1. In$_{2}$SnS$_{5}$ (P$\bar{1}$, #2): ML-r²SCAN+rVV10 (remark: without LO-TO splitting) ω$_{max}$(Γ) 355 1/cm
2. Sn$_{2}$MoO$_{6}$ (P4$_{2}$/mnm, #136), (101) slab, from the bulk band edges: ML-r²SCAN+U IP 5.17 eV
3. CaLaSc2Si4 (R-3m): ML-r²SCAN+rVV10 bare plasma frequency ω$_{pl}$ 2.80 eV
4. R-3 MgPdF6(01-12) on I4/mmm Sm2O2Te(103): ML-r²SCAN+rVV10 (remark: this method failed a lab check) ideal work of separation 1.56 J/m^2
5. FrCsBe4B2O6F4 (P-1), at 300 K: ML-r²SCAN monoisotopic lattice thermal conductivity 1.54 W m⁻¹ K⁻¹
6. Rb3LiTh2S6 (C2/m): ML-r²SCAN+rVV10 B$_{0}$ 37.2 GPa
7. CaCu$_{2}$Ga$_{2}$ (I4/mmm, #139), (103) slab: ML-r²SCAN vacuum work function 3.80 eV
8. Al2Ti2O7 (C2/c), (11-1) surface: ML-r²SCAN+rVV10 IP 7.76 eV